Machine-learning estimates, not calculations

4H-SiC (P6_3mc, hexagonal), defect pair of Be replacing Si and interstitial Cu
functional: ML-predicted hybrid DFT (HSE06)
binding energy (positive if they attract) (Be_Si(-2) + Cu_i(+1) → Be_Si–Cu_i(-1)): 2.29 eV

diamond-cubic Ge (Fd-3m), interstitial Cl next to interstitial Fe
functional: ML-estimated hybrid DFT (HSE06)
binding energy (positive if they attract) (Fermi level at the conduction band's bottom): 0.59 eV